Al2Mo3O12 (Pbcn), Co on Al's site, in the growth that favours it most
functional: ML-r²SCAN with HSE06 band edges
remark: further charges may be stable
ΔH_f (E_F = E_VBM + E_g/2): 0.7 eV

In4CoSr (Cmcm)
functional: ML-DFT-r2SCAN
bulk modulus B_0: 52 GPa

La4CuAl3O12 (P3)
functional: ML-r²SCAN, quasi-harmonic to first order
r²SCAN orientation-averaged coefficient of linear thermal expansion at 300 K: 9 ×10⁻⁶ K⁻¹

In4As3P (P-43m), C incorporated on the P sublattice
functional: ML-r²SCAN+rVV10 with HSE06 band edges
remark: further charges may be stable
transition level ε(-1/0) measured from the VBM: 0.0 eV

Rb2CoBr4 (Pnma)
functional: ML-r²SCAN+U
m_e*: 24 m_e

La3In on β-Ga2O3(100)
functional: ML-DFT-r2SCAN
interfacial energy per unit area (γ_int): -5.2 J/m2

ZnMgGe4F12 (Pm)
functional: ML-DFT-r2SCAN
formation energy: -2.5 eV per atom

Pb3Y4O12 (P-1)
functional: ML-DFT-r2SCAN
static k value: 18